Predictions of a model fitted to DFT for possibly hypothetical materials

[ML-r²SCAN] Ga38ScN39 (P31m), (0001) surface: surface energy γ = 2.0 J/m2
[ML-r²SCAN] orthorhombic Si5ZrAg6 (Immm), (011) surface plane: surface energy γ = 0.8 J/m2